Estimates, from a fitted model

Columns: ML-estimated electronic dielectric constant; ML-estimated atomic volume [Å³]; ML-estimated thermal conductivity [W/(cm K)]; ML-estimated energy gap [eV]
CrCuS0.01Se1.99 (I-42d) | 12.0 19.10 0.0115 0.71
Sn3Ni5Na6H28 | 4.18 10.66 0.0207 3.0
AlSiHO4 | 2.50 9.80 0.051 8.2
RbKS | 3.09 34.2 0.0158 2.9
SnI1.84Br0.16 | 7.4 37.5 0.0052 2.5
SeI2 | 8.6 37.9 0.0084 1.5
MgSi2O5 | 2.79 9.78 0.057 8.1
CrRbSe2 | 7.0 24.2 0.0182 1.4
OAs | 4.29 17.43 0.0371 3.3
Cu0.01Nd0.08Bi1.92Se2S | 18.3 27.5 0.0069 0.52
Ca3Fe2O5 | 4.40 12.75 0.0447 2.0
Cs0.99Rb0.01F | 2.17 27.2 0.0085 9.9
PtBi12O20 | 6.1 16.09 0.0115 2.3